Machine-learning estimates, not calculations

* zirconium nitride (100) [Fm-3m] on a thorium monotelluride (110) [Pm-3m] substrate: ML-predicted r2SCAN+rVV10 work of separation 1.4 J/m²
* Hf3Ge(100) [P42/n] on a titanium(0001) [P63/mmc] substrate: ML-predicted r2SCAN+rVV10 work of separation 3.9 J/m²
* hafnium dodecaboride (100) [Fm-3m] on a rubidium iodide (100) [Fm-3m] substrate: ML-predicted r2SCAN+rVV10 (remark: this method failed a lab check: work of separation) work of separation 0.6 J/m²
* hafnium(0001) in contact with palladium silicide (10−11): ML-predicted r2SCAN+rVV10 (remark: this method has passed no lab check, and failed one on pairs that react) work of separation 3.9 J/m²
* Nb3Si2(110) [P4/mbm] on a Pt6Si5(001) [P21/m] substrate: ML-predicted r2SCAN+rVV10 work of separation 4 J/m²
* platinum(111) [Fm-3m] on a sodium iodide (100) [Fm-3m] substrate: ML-predicted r2SCAN+rVV10 (remark: this method failed a lab check: work of separation) work of separation 0.8 J/m²
* LaRh2(111) [Fd-3m] on a titanium diboride (0001) [P6/mmm] substrate: ML-predicted r2SCAN+rVV10 work of separation 4.5 J/m²
* Pt2B(0001) [P63/mmc] on a magnesium chloride (0001) [P-3m1] substrate: ML-predicted r2SCAN+rVV10 (remark: this method failed a lab check: work of separation) work of separation 0.3 J/m²